ML estimates for known or invented materials (not first-principles results):

When amorphous As74Sr26 oxide is calculated with an ML model of a learned potential, the volumetric mass density is 3.9 g/cm³.

We ran ML-r²SCAN+rVV10 with HSE06 band edges on Pd(111) on SiC(110) (zinc blende structure) and found that its n-type Schottky barrier height is 0.9 eV.

We ran ML-r²SCAN with HSE06 band edges on a Sc substitutional on Mg in anti-bixbyite Mg3P2 (Δμ at the growth limit of lowest defect ΔHf) (remark: further charges may be stable) and found that its defect formation energy with EF halfway between the VBM and CBM is 0.2 eV.

When Ca1 Cd4 Ga2 O8 in I-4 is calculated with ML-hybrid DFT (HSE06), the electronic dielectric constant is 3.6.

We ran ML-r²SCAN with HSE06's shift on amorphous Ge9S44Se47 (remark: a learned potential made the glass; this method failed a lab check) and found that its predicted Tauc-plot optical bandgap is 1.9 eV.

We ran ML-r²SCAN+rVV10 with HSE06 band edges on a Ti5Si3 (10-10)/BaCO3 (100) Schottky contact (remark: this method failed a lab check) and found that its n-type Schottky barrier height is 1.4 eV.

When Cr1 Hf1 O8 Pr2 in C2 is calculated with ML-r²SCAN, quasi-harmonic to first order, the direction-averaged linear expansion coefficient αL(300 K) computed with the r2SCAN functional is 10 10⁻⁶/K.

When Al4 Li1 Sc4 Y1 in P1 is calculated with ML-DFT (r2SCAN), the predicted band gap is 0.0 eV.

We ran ML-r²SCAN+rVV10 on C12H11BrMo2O3 in P21 and found that its heat of formation is -0.3 eV/atom.

When a Ti6O (0001)/SnO (001) Schottky contact is calculated with ML-r²SCAN+rVV10 with HSE06 band edges (remark: this method failed a lab check), the n-type Schottky barrier height is -0.1 eV.

We ran ML-r²SCAN+U on Ag18 Ca1 In6 O39 Sc3 Tb9 in P-1 and found that its heat of formation is -2.1 eV/atom.

We ran ML-DFT (r2SCAN) on Ru2ZnSi3 in Imm2 and found that its electrical resistivity at 300 K is 40 uOhm cm.